Properties predicted by machine learning for real and hypothetical materials (not first-principles results).

When monoclinic Bi4 Ga2 K2 Mg5 Sb14 (space group P2<sub>1</sub>, no. 4) (at T = 300 K) is calculated with ML-r2SCAN+rVV10, the lattice thermal conductivity κ<sub>l</sub> in the absence of isotopic disorder is 0.85 W/m-K.
When the (10-11) facet of trigonal Ge1 Mn1 Se3 (space group P-31m, no. 162) is calculated with ML-r2SCAN+rVV10, the workfunction is 5.32 eV.